A fitted model's guesses for materials that may not exist:

Calculations on neutral V_O in triclinic Mo2O4H (space group P1) (O-rich) with ML-r2SCAN yield a defect formation enthalpy ΔHf of 4.59 eV.
With ML-r2SCAN, we obtain for a PdSn3/Ge (111) Schottky junction an interface energy of 0.50 J/m^2.
With ML-r2SCAN, we obtain for orthorhombic VCrNi6B3W2 (space group Pmm2) a ΔEf of -0.28 eV/atom.
With ML-r2SCAN, we obtain for Rb2CdGeS4 (space group Cc) a high-frequency relative permittivity of 3.95.
Calculations on cubic Mg23Sr6P (space group Fm-3m) with ML-r²SCAN, quasi-harmonic to first order yield a mean linear thermal expansion coefficient at 300 K from r2SCAN of 18.9 ppm/°C.
Calculations on Cs2TiO3 (space group Cmce) with ML-r²SCAN+U yield a bulk modulus of 30.3 GPa.
Calculations on Ra2YCu2CoO7 (space group Pmmm) with ML-r²SCAN+U yield an estimated Eg of 0.34 eV.
With ML-r2SCAN, we obtain for the tetragonal Os2YSi2(001) surface (space group I4/mmm) an electron work function of 2.55 eV.
With ML-HSE06, we obtain for Sb_Cd in orthorhombic Al2CdS4 (space group Cmcm) (remark: further charges may be stable) a (-/0) charge transition level above the VBM of 2.38 eV.
Calculations on tetragonal Ga2AgLiTe4 (space group I-42m) (temperature: 300) with ML-r²SCAN+rVV10 yield an isotopically pure average lattice thermal conductivity at 300 K (r2SCAN, BTE) of 2.93 W/m·K.
With ML-HSE06, we obtain for monoclinic NiCdSr4As4 (space group C2/m) an estimated Eg of 0.23 eV.
Calculations on an YB2/GaSb (100) Schottky junction with ML-r2SCAN yield an interface energy of 0.60 J/m^2.
With ML-r²SCAN with HSE06's shift, we obtain for amorphous Ta-La-O (cation ratio Ta:La = 74:26) (remark: a learned potential made the glass; this method failed a lab check) an estimated Tauc optical gap of 4.84 eV.
Calculations on the (110) surface of Ca3SbN (space group C2/m) (from the bulk band edges) with ML-HSE06 yield an ionization potential (IP) of 2.57 eV.
With ML-r²SCAN+U, with HSE06's ε∞, we obtain for cubic MgV2O4 (space group Fd-3m) a low-frequency dielectric constant of 10.5.
With ML-r2SCAN, we obtain for the monoclinic GdP5(10-1) surface (space group P21/m) (from the bulk band edges) an ionization potential (IP) of 5.22 eV.
Calculations on the monoclinic Ti4K2O9(001) surface (space group C2/c) with ML-r²SCAN+U yield a specific surface energy of 0.57 J/m^2.
With ML-r²SCAN+rVV10, we obtain for a film of Zr5Te4 (110) [I4/m] on SiO2 (001) [P41212] (remark: this method failed a lab check) a work of interfacial separation of 1.48 J/m^2.
Calculations on the β-Al0.25In0.25Ga1.5O3/β-(AlxGa1−x)2O3 (x = 0.375) interface, (001) orientation, at the in-plane lattice constant of β-Al0.25Ga1.75O3 with an ML model of a dielectric-dependent hybrid with spin–orbit coupling (remark: this method failed a lab check) yield a valence band discontinuity ΔEv (positive if higher in β-Al0.25In0.25Ga1.5O3) of 0.07 eV.
Calculations on BePt on amorphous SiO2 with ML-r2SCAN (remark: a learned potential made the glass; this method failed a lab check) yield a Φm,eff of 4.33 eV.
Calculations on the InxGa1−xSb (x = 0.5)/In0.625Al0.3125Ga0.0625As interface, (001) orientation, at the in-plane lattice constant of InP with ML-HSE06 with spin–orbit coupling (remark: this method failed a lab check) yield a conduction band discontinuity ΔEc (positive if higher in In0.625Al0.3125Ga0.0625As) of -0.35 eV.
With ML-r²SCAN+rVV10 with HSE06 band edges, we obtain for 1L GeS contacted by Ag (111) (remark: this method failed a lab check) an n-type Schottky barrier of 0.90 eV.
With ML-r²SCAN+D3, we obtain for monoclinic VTi5O3 (space group Cm) a ΔEf of -1.92 eV/atom.
Calculations on Cr on Ti's site in TiSiO4 (space group F-43m) with ML-r²SCAN with HSE06 band edges (remark: further charges may be stable) yield a (-/0) charge transition level above the VBM of 4.37 eV.